Predictions of a model fitted to DFT for materials that may not exist

When amorphous Si24.2Sc7.2Y6.4O49.2N13.1 is calculated with ML-DFT (r2SCAN) (remark: a learned potential made the glass), the formation energy is -2.77 eV/atom. We ran ML-r²SCAN+D3 on amorphous Ge28Al11Sb9S27Te25 (remark: a learned potential made the glass) and found that its formation energy is -0.26 eV/atom. When amorphous As82Mg18 oxide is calculated with ML-DFT (r2SCAN) (remark: a learned potential made the glass), the formation energy is -2.01 eV/atom. When amorphous antimony-tellurium-sulfur (26 at.% Sb, 54 at.% Te and 20 at.% S) is calculated with ML-r²SCAN+D3 (remark: a learned potential made the glass), the formation energy is -0.03 eV/atom.